README: all listed values are machine-learned estimates of what the stated method would give and should not be cited as calculations or measurements. Some random noise has been added.

If you need the segregation energy per dopant atom for Pd at an interstitial site at the plane of contact between V3Pd (relaxed from COD 1523039) and Si(110) (remark: an idealized interface), ML-r2SCAN gives -2.2 eV.
Turning to the C interstitial at the interface of Si(001) with an overlayer of Ta2Co (relaxed from COD 1524529) (remark: an idealized interface), the ML-r2SCAN interfacial segregation energy (energy at the preferred interface site, taking the semiconductor interior as zero) amounts to -3.76 eV.
Estimated interfacial segregation energy for the C-on-Si substitution placed at the Hf5Ge3-on-Si(110) interface (remark: an idealized interface) (ML-r2SCAN): -2.2 eV.
At the ML-r2SCAN level, the interface segregation energy (lowest-energy interface site minus semiconductor bulk site) for one Sc atom in an interstitial position at the interface that Si(001) forms with HfIr3 (remark: an idealized interface) is -3.5 eV.
ML-r2SCAN | the Ga2O3/Ge(001) heterointerface hosting the Ti_i defect (remark: an idealized interface; a learned potential made the glass) | segregation energy (final minus initial energy as the dopant leaves the semiconductor interior for the best interface site) | about -6.5 eV
Checked the ML-r2SCAN segregation energy (minimum dopant energy over interface sites minus its energy within the semiconductor) for a single Te atom replacing Si placed at the Ni5Ga3 (relaxed from COD 1523251)-on-Si(111) interface (remark: an idealized interface) and got -1.14 eV.
The predicted best-site segregation energy (interface minus semiconductor interior) for a single Ag interstitial located at the Si(110)/Mo3Si boundary (remark: an idealized interface), using ML-r2SCAN, is -2.1 eV.
The interfacial segregation energy that ML-r2SCAN assigns to the Na_i defect sitting between the Sc3Si5 film and the SiGe(001) surface (remark: an idealized interface) is -1.3 eV.
